Estimates only: a machine-learned model predicted what each named method would give, and no value below is a calculation or measurement. Some random noise has been added.

Applied to the (Zn_{i}–C_{Ga}) defect complex in cubic GaAs, ML-predicted HSE06 hybrid DFT gives the binding energy (positive if they attract) (between neutral defects) as 1.35 eV.
Note on the Fe adatom as a nearest neighbour of W substituting for Mo in 1L-MoS2: neutral-state binding energy with ML-predicted HSE06 hybrid DFT is 1.6 eV.
The ML-predicted HSE06 hybrid DFT result for the pairing energy (neutral defects, isolated defects minus complex) of the complex formed by nitrogen at the oxygen position and rhenium at the magnesium position in rock-salt MgO is about 4.61 eV.
As for a single Cu adatom adjacent to the Te-on-S substitution in 1L-WS2, the association energy (energy released on pairing, with all species neutral) with ML-predicted HSE06 hybrid DFT comes out at 0.04 eV.
Evaluating the association energy (positive if bound) for neutral defects for the Sb–La complex (Sb_W–La_W) in 2H-tungsten(IV) selenide with ML-predicted HSE06 hybrid DFT gives 0.5 eV.
